Machine-learning estimates, not calculations

We ran surrogate r2SCAN+rVV10 on Ti2AlN (0001) [P6_3/mmc] deposited on Co2Si (001) [Pnma] and found that its interface separation energy is 4.93 J/m².

When Hf3Te2 (001) [I4/mmm] deposited on Hf5Te4 (100) [I4/m] is calculated with surrogate r2SCAN+rVV10, the interface separation energy is 0.39 J/m².

We ran surrogate r2SCAN+rVV10 on the Al (001)/GeO2 (110) (rutile structure) interface (remark: this method failed a lab check: a work of adhesion's change between two substrates) and found that its work of interfacial separation per unit area is 1.44 J/m².

When NbGe2 (10-11) [P6_222] deposited on Ca3BN3 (110) [P4/mmm] is calculated with surrogate r2SCAN+rVV10 (remark: this method failed a lab check: work of separation), the interface separation energy is 1.58 J/m².